The (01$\bar{1}$2) surface plane of TlRhF$_6$ (space group R$\bar{3}$, no. 148) (from the bulk band edges) was studied in ML-r2SCAN meta-GGA, where its IP equals 8.17 eV.